CsRb4K3F8 in Fddd; ML-r²SCAN shifted to the HSE06 gap; onset of direct absorption at 10 per μm 8.80 eV